{"compound": "junction between AlxGa1−xAs (x = 0.375) and In0.375Al0.5Ga0.125As, strained to GaSb (001)", "method": "ML-HSE06 with spin–orbit coupling", "remark": "this method failed a lab check", "hole barrier from the first layer into the second [eV]": 0.20}